Machine-learning estimates, not calculations

{"formula": "Fd-3m LiGa(111) on R-3m Sr3V2O8(0001)", "xc": "ML-estimated r2SCAN+rVV10", "remark": "this method failed a lab check: work of separation", "ideal work of separation [J/m^2]": 1}
{"formula": "hexagonal YB2(11-20) on tetragonal Pb2ZrTiO6(110) [perovskite (100)]", "xc": "ML-estimated r2SCAN+rVV10", "remark": "this method failed a lab check: work of separation", "ideal work of separation [J/m^2]": 1.9}
{"formula": "cubic TiC(100) on orthorhombic CuTe(001)", "xc": "ML-estimated r2SCAN+rVV10", "ideal work of separation [J/m^2]": 0.5}
{"formula": "C15 YNi2(100) on marcasite-type NiSb2(010)", "xc": "ML-estimated r2SCAN+rVV10", "ideal work of separation [J/m^2]": 2.8}